Predictions of a model fitted to DFT for real and hypothetical materials.

Calculations on Cu21Sb7Pd3W2 (space group R3m) with ML-r2SCAN meta-GGA yield a phonon-limited resistivity at 300 K of 46.4 μΩ cm. Calculations on Au1 Cu5 (space group No. 189) with ML-r2SCAN meta-GGA yield a phonon-limited resistivity at 300 K of 3.00 μΩ cm. Calculations on ThNi2RhC (space group P-31m) with ML-r2SCAN meta-GGA yield a phonon-limited resistivity at 300 K of 31.1 μΩ cm. With ML-PBEsol + spin-orbit coupling, we obtain for Ir1 Ni1 Ti1 (space group No. 216) a phonon-limited resistivity at 300 K of 33.1 μΩ cm. With ML-PBEsol + spin-orbit coupling, we obtain for B2 Ba1 Rh2 (space group No. 139) a phonon-limited resistivity at 300 K of 26.0 μΩ cm. With ML-DFT (PBEsol), we obtain for Fe3 Hg2 Ti4 (space group No. 139) a phonon-limited resistivity at 300 K of 35.9 μΩ cm. With ML-r2SCAN meta-GGA, we obtain for Ho2 In1 Pt2 (space group No. 127) a phonon-limited resistivity at 300 K of 31.6 μΩ cm. Calculations on O1 P2 Ti6 (space group No. 58) with ML-DFT (PBEsol) yield a phonon-limited resistivity at 300 K of 113 μΩ cm.